Estimates from a network trained on simulations for known or invented materials (not simulated directly):

Q: What does ML-r²SCAN, quasi-harmonic to first order give for hexagonal MgFe₆Ge₆ [No. 191]?
A: The direction-averaged linear expansion coefficient α_L(300 K) computed with the r2SCAN functional is 13 ppm/°C.

Task: estimate the ML-r²SCAN, quasi-harmonic to first order result for TbPtGa [Pnma].
Answer: direction-averaged linear expansion coefficient α_L(300 K) computed with the r2SCAN functional 11 ppm/°C

Task: estimate the ML-r²SCAN, quasi-harmonic to first order result for orthorhombic Ru₂Ir [No. 63].
Answer: direction-averaged linear expansion coefficient α_L(300 K) computed with the r2SCAN functional 6 ppm/°C

Q: What does ML-DFT (r2SCAN) give for cubic FePa [No. 198]?
A: The average linear thermal expansion coefficient at 300 K is 10 ppm/°C.